Learned estimates of DFT results:

[ML-r2SCAN shifted to the HSE06 gap] BaCaZr2O6 (R3): Δn at 589 nm = 0.042
[ML-r2SCAN+SOC] BaNaSbTe3 (P21/c): electronic band gap at the r2SCAN+SOC level = 1.12 eV